Estimated by a model fitted to DFT

Sn(i) diffusion in garnet Y3Al5O12 (space group Ia-3d) (charge state +4) was studied in ML-estimated r2SCAN meta-GGA, where its migration barrier equals 1.68 eV.